Estimates for ideal, clean interfaces

trigonal La2O2S(01-11)/cubic SrTiO3(100)
functional: estimated r2SCAN+rVV10
interfacial work of separation: 1.45 J/m2

hexagonal AlN(10-10)/orthorhombic SrCaSn(100)
functional: estimated r2SCAN+rVV10
interfacial work of separation: 1.42 J/m2

Fm-3m Al(111) on P21/m HfS3(001)
functional: estimated r2SCAN+rVV10
remark: this method failed a lab check: work of separation
interfacial work of separation: 0.68 J/m2

CsCl-type ErMg(100)/trigonal Tm2O2S(0001)
functional: estimated r2SCAN+rVV10
remark: this method failed a lab check: work of separation
interfacial work of separation: 2.39 J/m2

cubic Ir3Ge7(110)/half-Heusler YNiSb(110)
functional: estimated r2SCAN+rVV10
remark: this method failed a lab check: work of separation
interfacial work of separation: 2.3 J/m2

cubic RuAl(100)/cubic Ir(110)
functional: estimated r2SCAN+rVV10
interfacial work of separation: 5.31 J/m2

trigonal Co2AlSi2(0001)/B1 ErAs(100)
functional: estimated r2SCAN+rVV10
interfacial work of separation: 1.48 J/m2

Imm2 Cu2GeTe3(121) on Pm-3m Pd3Sn(111)
functional: estimated r2SCAN+rVV10
interfacial work of separation: 1.47 J/m2

cubic CaS(100)/cubic SrZrO3(110)
functional: estimated r2SCAN+rVV10
interfacial work of separation: 0.81 J/m2

rosiaite-type PbSb2O6(10-12)/cubic BeSe(100)
functional: estimated r2SCAN+rVV10
interfacial work of separation: 2.16 J/m2

hexagonal close-packed Os(0001)/monoclinic InTaO4(010)
functional: estimated r2SCAN+rVV10
remark: this method failed a lab check: work of separation
interfacial work of separation: 1.8 J/m2

tetragonal CoPt(101)/tetragonal FePd(001)
functional: estimated r2SCAN+rVV10
interfacial work of separation: 4.7 J/m2